# Values estimated by a neural network

When BaSbS3 (space group P212121) is calculated with ML-r2SCAN+rVV10, the hole effective mass is 1.44 mₑ.
We ran ML-r2SCAN+U on monoclinic V4Ga3CuO16 (space group P2/m, no. 10) (temperature: 300 K) and found that its phonon thermal conductivity of the isotopically pure crystal is 5.5 W/(m·K).
We ran ML-DFT-r2SCAN on tetragonal ScMgO (space group P4/nmm, no. 129) and found that its predicted electronic band gap is 0.00 eV.
When In3Ga12NiPd4Rh4 (space group P-31m) is calculated with ML-DFT-r2SCAN, the formation energy is -0.47 eV atom⁻¹.
We ran ML-r2SCAN+rVV10 on monoclinic FeC6N6H4 (space group P21/c, no. 14) and found that its incompressibility is 23.7 GPa.
We ran ML-r2SCAN+rVV10 on Fm-3m SrTe(100) grown on I4/m Nb4N5(100), lattice match 2 (remark: this method failed a lab check) and found that its work of separation W_sep is 0.82 J/m^2.
We ran ML-HSE06+SOC on the interface of GeSn (Sn content 12.5%) with GaSb on Al0.5625Ga0.4375P(001) (remark: this method failed a lab check) and found that its valence band offset Ev(Ge0.875Sn0.125) − Ev(GaSb) is -0.22 eV.
We ran ML-r2SCAN+rVV10 on Pm-3m SmRh(100) on I-4 Ni3P(110) (remark: this method failed a lab check) and found that its work of separation W_sep is 3.45 J/m^2.
When CaRu(BO3)2 (space group R-3) is calculated with ML-DFT-r2SCAN, the low-frequency dielectric constant is 10.3.
When a-Hf0.46Al0.24Ba0.15La0.15O1.655 is calculated with ML-r2SCAN+rVV10 (remark: a learned potential made the glass), the density ρ is 6.85 g cm⁻³.
We ran ML-r2SCAN+rVV10 with HSE06 band edges on Sc2Si2O7(111) with a Ni(001) overlayer and found that its n-type barrier height is 2.20 eV.
When the (100) surface plane of tetragonal WCoAg2S4 (space group P-42m, no. 111) is calculated with ML-DFT-r2SCAN, the surface energy is 0.34 J/m^2.
When trigonal FeCl2 (space group P-3m1, no. 164) is calculated with ML-r2SCAN+U+rVV10 and HSE06, the low-frequency dielectric constant is 5.89.
When the (10-2) surface plane of monoclinic Bi3PSe6 (space group P21/m, no. 11) is calculated with ML-r2SCAN+rVV10, the surface energy is 0.26 J/m^2.
We ran ML-DFT-r2SCAN on tetragonal Sm3RbF10 (space group I-4m2, no. 119) and found that its r2SCAN electronic dielectric constant is 2.40.
When Zn2Sb3AsF24 (space group P1) is calculated with ML-r2SCAN+rVV10, the incompressibility is 21.2 GPa.